Learned estimates of DFT results for real and hypothetical materials

DyRhC2 (Amm2) by ML-DFT-r2SCAN → ħω_p 2.65 eV
LiTi4V3N8 (R-3m) by ML-DFT-r2SCAN → r2SCAN plasma frequency 2.76 eV
As2BRh9Zn3 (P-1) by ML-DFT-r2SCAN → ħω_p 2.73 eV
CaLa2Sn5 (Cmcm) by ML-DFT-r2SCAN → ħω_p 2.55 eV
Au8Cu3Zn2 (Cmmm) by ML-DFT-r2SCAN → ħω_p 6.81 eV
AuGa3LaNi5Zn (Cmmm) by ML-DFT-r2SCAN → ħω_p 4.38 eV
Ru6Sb8V3 (P-3m1) by ML-DFT-r2SCAN → ħω_p 1.87 eV
Rh2Ti2Y (I4/mmm) by ML-DFT-r2SCAN → ħω_p 3.29 eV
InHfPd2Ga2 (P-3m1) by ML-DFT-r2SCAN → ħω_p 5.39 eV
As2Ca2Ga2In (R-3m) by ML-DFT-r2SCAN → ħω_p 2.75 eV
Bi8Mn9 (P-6m2) by ML-DFT-r2SCAN → ħω_p 3.65 eV
AgF2Pt12Y2 (Cm) by ML-DFT-r2SCAN → ħω_p 3.15 eV